Surrogate-model predictions

film of chalcopyrite MgGeAs<sub>2</sub> (100) on rhombohedral NaRhO<sub>2</sub> (0001) by surrogate r²SCAN+rVV10 → interfacial work of separation 1.2 J m-2
film of α-MoGe<sub>2</sub> (100) on hexagonal BeO (10-10) by surrogate r²SCAN+rVV10 (remark: this method failed a lab check: work of separation) → interfacial work of separation 0.5 J m-2
film of tetragonal Zr<sub>9</sub>S<sub>2</sub> (001) on tetragonal TaAs (001) by surrogate r²SCAN+rVV10 → interfacial work of separation 4.5 J m-2
film of rock-salt PaN (111) on orthorhombic PdGe (011) by surrogate r²SCAN+rVV10 → interfacial work of separation 3.5 J m-2
film of hexagonal TiSe (10-10) on cubic InSb (110) by surrogate r²SCAN+rVV10 (remark: this method failed a lab check: work of separation) → interfacial work of separation 0.9 J m-2
P63/mmc Dy(10-10) on Pm-3m TiRe(100) by surrogate r²SCAN+rVV10 → interfacial work of separation 3.8 J m-2
film of cubic ScPd<sub>3</sub> (110) on orthorhombic ScSi (010) by surrogate r²SCAN+rVV10 → interfacial work of separation 3.9 J m-2
film of monoclinic ZrTe<sub>3</sub> (001) on orthorhombic Nb<sub>5</sub>B<sub>6</sub> (010) by surrogate r²SCAN+rVV10 → interfacial work of separation 2.4 J m-2
film of cubic MgPd (110) on CsCl-type HoHg (110) by surrogate r²SCAN+rVV10 → interfacial work of separation 2.2 J m-2
film of trigonal Sb<sub>2</sub>Te (0001) on hexagonal Pd<sub>2</sub>Si (0001) by surrogate r²SCAN+rVV10 → interfacial work of separation 1.3 J m-2
film of fcc Rh (100) on hexagonal Na<sub>3</sub>Sb (0001) by surrogate r²SCAN+rVV10 (remark: this method failed a lab check: work of separation) → interfacial work of separation 1.7 J m-2
film of L12 Ni<sub>3</sub>Si (110) on rhombohedral PdCoO<sub>2</sub> (01-12) by surrogate r²SCAN+rVV10 → interfacial work of separation 2.8 J m-2
film of cubic LaNi<sub>2</sub> (100) on WC-type MoP (0001) by surrogate r²SCAN+rVV10 → interfacial work of separation 3.5 J m-2
film of MAX-phase Ti<sub>2</sub>GaN (0001) on orthorhombic Cu<sub>2</sub>CdGeS<sub>4</sub> (010) by surrogate r²SCAN+rVV10 (remark: this method failed a lab check: work of separation) → interfacial work of separation 3.1 J m-2
film of cubic ZrMo<sub>2</sub> (100) on cubic YSb (100) by surrogate r²SCAN+rVV10 → interfacial work of separation 2.2 J m-2
film of tetragonal CuMnAs (100) on cubic PdCu<sub>3</sub> (100) by surrogate r²SCAN+rVV10 → interfacial work of separation 2.8 J m-2
film of fcc Cu (111) on cubic V<sub>3</sub>Si (110) by surrogate r²SCAN+rVV10 → interfacial work of separation 3.9 J m-2
HfSiO<sub>4</sub> (101)/Al (111) interface by surrogate r²SCAN+rVV10 (remark: this method failed a lab check: a work of adhesion's change between two substrates) → interfacial work of separation 1.2 J m-2
film of α-BiTaO<sub>4</sub> (010) on hexagonal K<sub>3</sub>As (0001) by surrogate r²SCAN+rVV10 → interfacial work of separation 1.4 J m-2
film of hexagonal Dy (0001) on cubic RuAl (110) by surrogate r²SCAN+rVV10 → interfacial work of separation 3.8 J m-2
film of L12 CuAu<sub>3</sub> (111) on δ-Ni<sub>2</sub>Si (001) by surrogate r²SCAN+rVV10 → interfacial work of separation 2.8 J m-2
P63/mmc Ti2AlN(0001) on Pm-3m TiIr3(110) by surrogate r²SCAN+rVV10 → interfacial work of separation 6 J m-2
film of half-Heusler YNiSb (110) on orthorhombic Ag<sub>3</sub>PS<sub>4</sub> (100) by surrogate r²SCAN+rVV10 → interfacial work of separation 2 J m-2
film of cubic Yb (111) on pyrochlore Bi<sub>2</sub>Ru<sub>2</sub>O<sub>7</sub> (111) by surrogate r²SCAN+rVV10 → interfacial work of separation 3.8 J m-2
F-43m SiGe(110) on P4/nmm CaHI(001) by surrogate r²SCAN+rVV10 → interfacial work of separation 0.2 J m-2
film of rhombohedral RbSmS<sub>2</sub> (10-14) on B1 KI (110) by surrogate r²SCAN+rVV10 → interfacial work of separation 0.3 J m-2
film of β-Ta<sub>2</sub>N (10-10) on cubic ZnS (110) by surrogate r²SCAN+rVV10 (remark: this method failed a lab check: work of separation) → interfacial work of separation 1.9 J m-2
film of cubic ScPd<sub>3</sub> (100) on rhombohedral Zr<sub>3</sub>O (10-11) by surrogate r²SCAN+rVV10 → interfacial work of separation 3.8 J m-2
film of hexagonal CuS (0001) on tetragonal TiAl (101) by surrogate r²SCAN+rVV10 → interfacial work of separation 3.2 J m-2
film of cubic RuAl (110) on tetragonal Sr<sub>4</sub>P<sub>2</sub>O (101) by surrogate r²SCAN+rVV10 (remark: this method failed a lab check: work of separation) → interfacial work of separation 1.6 J m-2
film of loellingite FeAs<sub>2</sub> (101) on rhombohedral KDyS<sub>2</sub> (10-14) by surrogate r²SCAN+rVV10 → interfacial work of separation 0.8 J m-2
film of fcc Ac (111) on TiSi<sub>2</sub> (021) [Cmcm] by surrogate r²SCAN+rVV10 → interfacial work of separation 2.6 J m-2